# Machine-learning estimates for materials that may not exist (not calculations)

At the ML-r²SCAN level, Fr3Ca2Rh5F30 in R-3 shows an energy of formation of -2.28 eV/atom.
According to ML-r2SCAN+rVV10 with HSE06 band edges, GaAs(111)A on top of Pb2O3(10-2) has a valence offset (film less substrate) of 1.27 eV.
At the ML-r²SCAN level, Ti2NiPtSn2 in Pm shows a mean electron mass of 1.11 m_e.
At the ML-r2SCAN+rVV10 with HSE06 band edges level, KPrS2(10-14) on top of trigonal SiO2(10-11), lattice match 2 (remark: 4f levels left out) shows a valence offset (film less substrate) of 2.81 eV.